{"compound": "tetragonal Sr3SiGe2Pt8", "space_group": "P4/mmm", "method": "ML-r2SCAN", "resistivity times mean free path along worst axis [×10⁻¹⁶ Ω m²]": 35.4}
{"compound": "Fr2CeF6", "space_group": "P-3m1", "method": "ML-r2SCAN", "hole mass (along c) [m_e]": 11.3}
{"compound": "gamma-Cu9Ga4", "method": "ML-r2SCAN", "mean interband ε2 from 800 to 2500 nm": 58.9}
{"compound": "Y2Al3CdCu14Ag4", "space_group": "Cmcm", "method": "ML-r2SCAN", "absorption of a small sphere in water (400 to 700 nm) [μm²/μm³]": 22.9}
{"compound": "orthorhombic TmAlO3", "method": "ML-HSE06", "reflectance below the gap": 0.098}
{"compound": "orthorhombic CuSn2B3Pd11", "space_group": "Immm", "method": "ML-r2SCAN", "resistivity times mean free path [×10⁻¹⁶ Ω m²]": 17.8}
{"compound": "cubic SrLaAlGeO6", "space_group": "F-43m", "method": "ML-r2SCAN", "electron density of states mass [m_e]": 0.84}
{"compound": "Co3Ni2Mo2PtO14", "space_group": "Cmmm", "method": "ML-r2SCAN+U", "hole density of states mass [m_e]": 4.4}
{"compound": "Gd2CuB4O10", "space_group": "P21/c", "method": "ML-r2SCAN", "vibrational free energy (100 K) [meV/atom]": 100.2}
{"compound": "orthorhombic Ag6Rh5", "space_group": "Immm", "method": "ML-r2SCAN", "absorption of a small sphere in water (700 to 1350 nm) [μm²/μm³]": 3.05}
{"compound": "Bi(0001)/Hf-ended SrHfO3(010) (orthorhombic perovskite type)", "method": "ML-r2SCAN+rVV10", "remark": "this method failed a lab check", "work of adhesion (at most twice the metal's surface energy) [J/m²]": 0.436}
{"compound": "monoclinic Ca2HfTiP4", "space_group": "P2/m", "method": "ML-r2SCAN", "Poisson ratio": 0.224}